Estimates, from a fitted model

# ML-estimated C33 [GPa]; ML-estimated bulk modulus [GPa]; ML-estimated volume per atom V₀ [Å³]; ML-estimated temperature of fusion [K]
C1 Ho1 N2 Ni2 328 183 11.01 1693
F8 Li1 V1 Zn1 68 31.5 12.13 646
Mg0.94Mn0.06O2H2 50 41.7 8.17 980
InAsO4 157 88 12.81 1523
As3 Ga3 Li4 O18 Pb2 175 87 11.70 1188
GdNi2Cu2C 218 134 13.17 1354
Bi3 Ti5 166 86 20.6 1556
Ge7 Zr3 247 117 17.95 1599
Zn3Si2O7 208 117 12.27 1665
Na1 Te1 Zn1 40.9 28.0 26.1 1011
Bi2 Zn1 58 40.6 29.2 537
Ba1 Ni2 102 60 20.0 1161
Mg1 P1 116 62 19.67 1467
H2 Zn1 49.0 23.2 11.14 417